Machine-learning estimates, not calculations

Crystal & Theory & Remark & Result \\
\hline
CuI(110) (F$\bar{4}$3m)/SrMg$_{2}$Bi$_{2}$(0001) (P$\bar{3}$m1) junction & surrogate r2SCAN+rVV10 & - & work of interfacial separation 0.49 J m-2 \\
P63/mmc Be(0001) on P63/mmc AgCoO2(0001) & surrogate r2SCAN+rVV10 & this method failed a lab check: work of separation & work of interfacial separation 2.44 J m-2 \\
ZnTe(110) (F$\bar{4}$3m)/CaB$_{2}$O$_{4}$(001) (Pbcn) junction & surrogate r2SCAN+rVV10 & - & work of interfacial separation 0.36 J m-2 \\
Im-3m Nb(110) on I4/mmm HfH2(112) & surrogate r2SCAN+rVV10 & - & work of interfacial separation 2.91 J m-2 \\
Pnma SrNbO3(010) on P4/mmm MnAl(001) & surrogate r2SCAN+rVV10 & - & work of interfacial separation 3.11 J m-2 \\
LuRh$_{2}$(100) (Fd$\bar{3}$m)/Cu$_{2}$SnTe$_{3}$(101) (Imm2) junction & surrogate r2SCAN+rVV10 & - & work of interfacial separation 2.46 J m-2 \\
ZrO$_{2}$(110) (Fm$\bar{3}$m)/GaPO$_{4}$(10$\bar{1}$0) (P3$_{1}$21) junction & surrogate r2SCAN+rVV10 & - & work of interfacial separation 0.89 J m-2 \\
Fd-3m SrPd2(111) on Fm-3m NdS(100) & surrogate r2SCAN+rVV10 & - & work of interfacial separation 1.28 J m-2 \\
film of Pb(111) on WSi$_{2}$(110) & surrogate r2SCAN+rVV10 & this method has passed no lab check, and failed one on pairs that react & work of separation (WoS) 1.53 J m-2 \\
Au(111) (Fm$\bar{3}$m)/RbTbSe$_{2}$(0001) (R$\bar{3}$m) junction & surrogate r2SCAN+rVV10 & this method failed a lab check: work of separation & work of interfacial separation 0.46 J m-2 \\
film of Ru(0001) on BeAl$_{2}$O$_{4}$(100) & surrogate r2SCAN+rVV10 & this method failed a lab check: a work of adhesion's change between two substrates & work of separation (WoS) 1.69 J m-2 \\
Pnma YScO3(001) on Pnma LaInO3(100) & surrogate r2SCAN+rVV10 & - & work of interfacial separation 2.75 J m-2 \\